Machine-learning estimates, not calculations

Fm-3m ThN(100) on R-3c Al2O3(11-23)
functional: estimated r2SCAN+rVV10
remark: this method failed a lab check: work of separation
ideal work of separation (W_sep): 2.33 J m⁻²

I41/amd NbBO4(110) on Fm-3m Li3Sb(111)
functional: estimated r2SCAN+rVV10
ideal work of separation (W_sep): 1.04 J m⁻²

P63/mmc ScTe(10-11) on Fm-3m LiF(100)
functional: estimated r2SCAN+rVV10
remark: this method failed a lab check: work of separation
ideal work of separation (W_sep): 0.37 J m⁻²

I4/mcm Ir3Si(001) on P63/mcm Ta5N6(10-10)
functional: estimated r2SCAN+rVV10
ideal work of separation (W_sep): 5.09 J m⁻²

Im-3m Cs(110) on Pm-3m YAg(111)
functional: estimated r2SCAN+rVV10
ideal work of separation (W_sep): 0.76 J m⁻²

I4/mcm Hf2Si(001) on Fm-3m Ni(111)
functional: estimated r2SCAN+rVV10
ideal work of separation (W_sep): 4.67 J m⁻²

P63/mmc Ti(10-11) on Pnma LaRhO3(110)
functional: estimated r2SCAN+rVV10
remark: this method failed a lab check: work of separation
ideal work of separation (W_sep): 5.55 J m⁻²

P4/mmm TiAlN2(001) [rock salt (100)] on P21/c TlAsS2(001)
functional: estimated r2SCAN+rVV10
remark: this method failed a lab check: work of separation
ideal work of separation (W_sep): 1.43 J m⁻²

Cr(110) on LaInO3(001) (orthorhombic perovskite structure)
functional: estimated r2SCAN+rVV10
remark: this method failed a lab check: a work of adhesion's change between two substrates
separation work: 2.91 J m⁻²

Pm-3m LuPd(110) on Pm-3m Ni3Ge(110)
functional: estimated r2SCAN+rVV10
ideal work of separation (W_sep): 4.4 J m⁻²

Pm-3m ThTe(110) on P4/mmm FeNi(001)
functional: estimated r2SCAN+rVV10
ideal work of separation (W_sep): 2.4 J m⁻²

F-43m GaP(110) on I-42d ZnGeP2(101)
functional: estimated r2SCAN+rVV10
ideal work of separation (W_sep): 0.96 J m⁻²

Cmc21 Ca3Ti2O7(100) on Fm-3m LiF(100)
functional: estimated r2SCAN+rVV10
ideal work of separation (W_sep): 0.69 J m⁻²

Pm-3m NdZn(110) on Pm-3m SmRh(110)
functional: estimated r2SCAN+rVV10
ideal work of separation (W_sep): 2.31 J m⁻²

Fm-3m Rh(110) on I41/amd SrCu2O2(101)
functional: estimated r2SCAN+rVV10
remark: this method failed a lab check: work of separation
ideal work of separation (W_sep): 1.61 J m⁻²

Cmcm V2B3(111) on I41/amd Sn(110)
functional: estimated r2SCAN+rVV10
ideal work of separation (W_sep): 2.18 J m⁻²

Fm-3m NaCl(100) on R-3 La4Ti3O12(0001)
functional: estimated r2SCAN+rVV10
ideal work of separation (W_sep): 0.53 J m⁻²

Fm-3m Pt(111) on P63/mmc Zr(10-11)
functional: estimated r2SCAN+rVV10
ideal work of separation (W_sep): 5.69 J m⁻²

Fm-3m TaC(100) on P21/c Ag2SiS3(001)
functional: estimated r2SCAN+rVV10
remark: this method failed a lab check: work of separation
ideal work of separation (W_sep): 0.75 J m⁻²

P-3m1 Ti2O(0001) on P63mc InN(10-10)
functional: estimated r2SCAN+rVV10
remark: this method failed a lab check: work of separation
ideal work of separation (W_sep): 4.47 J m⁻²

I4/mcm Zr2Ni(110) on P21/c La2Si2O7(001)
functional: estimated r2SCAN+rVV10
remark: this method failed a lab check: work of separation
ideal work of separation (W_sep): 1.88 J m⁻²

Pm-3m ThTe(110) on Fd-3m HfMo2(110)
functional: estimated r2SCAN+rVV10
ideal work of separation (W_sep): 3 J m⁻²

Cmcm ScSi(010) on C2/c V2Se9(110)
functional: estimated r2SCAN+rVV10
remark: this method failed a lab check: work of separation
ideal work of separation (W_sep): 1.88 J m⁻²

Pmmn Ag3Sn(001) on P63/mmc V2AlC(0001)
functional: estimated r2SCAN+rVV10
ideal work of separation (W_sep): 3.48 J m⁻²